ML-r2SCAN+rVV10 predicts that B6 C2 Hf12 N1 O3 (space group P-3m1, no. 164) has a bulk modulus of 219 GPa. ML-r2SCAN+rVV10 predicts that N1 Pd4 Sc5 (space group Immm, no. 71) has a bulk modulus of 129 GPa. ML-r2SCAN meta-GGA predicts that Ge3 Pt3 Rh2 (space group Immm, no. 71) has a bulk modulus of 195 GPa. ML-r2SCAN+U predicts that MgNi2TeO6 (space group P21/c) has a bulk modulus of 160 GPa. ML-r2SCAN meta-GGA predicts that Li24Ge14Ir28Rh (space group P-3m1) has a bulk modulus of 170 GPa. ML-r2SCAN+rVV10 gives Ba6 Hf1 S6 Te4 (space group P-3, no. 147) a bulk modulus of 35 GPa. ML-r2SCAN meta-GGA gives Li5Se2Br (space group Imm2) a bulk modulus of 27 GPa. ML-r2SCAN+rVV10 gives LiScTeSe (space group R3m) a bulk modulus of 44 GPa. ML-r2SCAN meta-GGA gives Ru2 Sc1 Si1 (space group P4/mmm, no. 123) a bulk modulus of 209 GPa. ML-r2SCAN+U predicts that As16 Ca7 Cu1 Fe8 O44 (space group Pm, no. 6) has a bulk modulus of 70 GPa. ML-r2SCAN meta-GGA gives Ag3 Ni1 Zr4 (space group P4/mmm, no. 123) a bulk modulus of 117 GPa. ML-r2SCAN meta-GGA predicts that P3 Pd3 Rh9 Si7 Sr4 (space group I-4m2, no. 119) has a bulk modulus of 131 GPa. ML-r2SCAN+U gives Mn1 O12 S3 Si1 (space group P1, no. 1) a bulk modulus of 41 GPa. ML-r2SCAN meta-GGA predicts that Ge15 Mn6 Sm9 Tc4 Y6 (space group Imm2, no. 44) has a bulk modulus of 89 GPa. ML-r2SCAN+U gives F6 Li1 Mo1 Na1 (space group I4mm, no. 107) a bulk modulus of 40 GPa. ML-r2SCAN meta-GGA predicts that Zr7TaN8 (space group Fm-3m) has a bulk modulus of 278 GPa. ML-r2SCAN meta-GGA gives Pd5 Tl3 (space group P-3m1, no. 164) a bulk modulus of 117 GPa. ML-r2SCAN meta-GGA predicts that Al1 O5 Re1 (space group P212121, no. 19) has a bulk modulus of 20 GPa. ML-r2SCAN meta-GGA gives MgMnSn3Au2 (space group P3m1) a bulk modulus of 73 GPa. ML-r2SCAN meta-GGA predicts that CuAg4Au5 (space group P-3) has a bulk modulus of 132 GPa. ML-r2SCAN meta-GGA predicts that Ac1 F2 (space group Fm-3m, no. 225) has a bulk modulus of 81 GPa. ML-r2SCAN+rVV10 gives H1 S1 Y1 (space group P-6m2, no. 187) a bulk modulus of 101 GPa. ML-r2SCAN meta-GGA predicts that Cu5 Mg4 Pb2 Zn27 (space group P-1, no. 2) has a bulk modulus of 80 GPa. ML-r2SCAN meta-GGA predicts that NiAl12 (space group Im-3) has a bulk modulus of 96 GPa.